Approximate values: calculated results with some random noise added.

As for the F–F complex (Fᵢ–Fᵢ) in c-indium(III) oxide (remark: F_i–F_i can rearrange into a lower defect), the charge-state transition level (−1/−2) under the CBM with approximate HSE06 comes out at 1.48 eV.
With approximate HSE06, the complex binding energy (neutral defects, isolated defects minus complex) for Hf on La's site next to a vacancy of O in hexagonal La2O3 (P-3m1) (remark: a level of Hf_La(0) may be missing) is about -0.12 eV.
For Se replacing As at the interface between AlAs and the GaAs(001) substrate (sheet concentration of 0.78×10¹⁴ atoms/cm²), the energy to transfer the dopant from the AlAs interior to the interface at the approximate r2SCAN level of theory is about 0.02 eV.
Checked the approximate r2SCAN (VASP, on a learned potential's structure, cutoff ev: 450, mesh ang: 32) segregation energy per point defect for a Σ5(310) grain boundary in Cu with O for its roomy atom and got -0.8 eV.
Turning to Mg migration by the interstitial mechanism in BN (P63/mmc, hexagonal, charge +2), the approximate r2SCAN E_m in the (0 0 1) plane amounts to 0.70 eV.
The approximate HSE06 number for the donor ionization energy (+1/0) of the B–B complex (B_Al–B_Al) in aluminum nitride (AlN) is about 4.31 eV.
We report the approximate HSE06 complex binding energy (neutral defects, isolated defects minus complex) for the Si–Si complex (Si_Ga–Si_Ga) in beta-gallium(III) oxide (#12) as about -0.77 eV.
The value we adopt for the approximate r2SCAN (VASP, relaxed) Φ_Bn shift of Se for Si in the film (site 6, with 4 Ti and 2 Si as neighbours) at a contact of amorphous Ti0.50(Si,Ge)0.50 on Si0.5Ge0.5, wide sample 10 is about -0.04 eV.
Turning to Ag-vacancy-assisted migration of Ag-site Sn in silver (Ag), the approximate r2SCAN activation energy for diffusion amounts to about 1.34 eV.
